Machine-learning estimates for possibly hypothetical materials (not simulated directly):

the Ru(0001)/monolayer GeS contact was studied in ML-r2SCAN+rVV10 with HSE06 band edges (remark: this method failed a lab check), where its n-SBH equals 0.87 eV.
Within ML-r2SCAN+rVV10, amorphous SiAsTeSe (atomic ratio Si:As:Te:Se = 34:12:6:48) (remark: a learned potential made the glass) is found to have an energy of formation of -0.24 eV atom⁻¹.
orthorhombic Cu$_4$AlYSi$_4$ in I2$_1$2$_1$2$_1$, no. 24 was studied in ML-r2SCAN meta-GGA, where its mean linear CTE at 300 K equals 12.8 ppm/°C.
the TaC(100)/monolayer PtTe$_2$ contact was studied in ML-r2SCAN+rVV10, where its unrelaxed interfacial cleavage energy equals 0.96 J/m².